These calculated values have been blurred a little, so none is exact.

For P on C's site next to interstitial H in C (Fd-3m) (remark: P_C–H_i(+2) is lower with its parts further apart), the approximate HSE binding energy Eb for P_{C}^{+1} + H_{i}^{+1} → (P_{C}–H_{i})^{+2} (isolated defects minus complex) is -1.47 eV.
For F on O's site next to N on O's site in rutile SnO2 (P42/mnm), the binding energy Eb for F_{O}^{+1} + N_{O}^{-1} → (F_{O}–N_{O})^{0} (isolated defects minus complex) expected from approximate HSE is about 0.8 eV.
The short answer is that the approximate r²SCAN binding energy Eb for F_{O}^{-1} + Hf_{Si}^{0} → (F_{O}–Hf_{Si})^{-1} (isolated defects minus complex) for the F-Hf pair (F_{O}–Hf_{Si}) in alpha-quartz SiO2 is about 0.9 eV.
The binding energy Eb for EF at midgap (isolated defects minus complex) for Cl on O's site next to Mg on Ga's site in β-Ga2O3 (C2/m), according to approximate HSE, is 0.6 eV.
Here the binding energy Eb for EF at the VBM (isolated defects minus complex) for a Se-vacancy complex (Se_{Si}–V_{Si}) in diamond cubic Si (Fd-3m, cubic) is given by approximate HSE as about 1.6 eV.
For the binding energy Eb for V_{O}^{0} + H_{i}^{-1} → (V_{O}–H_{i})^{-1} (isolated defects minus complex) of the vacancy-H pair (V_{O}–H_{i}) in low quartz (SiO2), approximate HSE yields about 1.0 eV.
With the approximate HSE functional, the binding energy Eb for Ga_{Al}^{0} + V_{Al}^{-2} → (Ga_{Al}–V_{Al})^{-2} (isolated defects minus complex) for the Ga-vacancy pair (Ga_{Al}–V_{Al}) in theta-Al2O3 (C2/m, monoclinic) works out to -0.12 eV.
Density functional theory with approximate HSE puts the binding energy Eb for EF at midgap (isolated defects minus complex) for the Al-F pair (Al_{Y}–F_{O}) in C-type Y2O3 at about 0.8 eV.
Evaluating the binding energy Eb for Ta_{Hf}^{+1} + Y_{Zr}^{0} → (Ta_{Hf}–Y_{Zr})^{+1} (isolated defects minus complex) for the Ta-Y pair (Ta_{Hf}–Y_{Zr}) in HfZrO4 (Pc, monoclinic, ordered alloy structure) with approximate r²SCAN gives -0.16 eV.
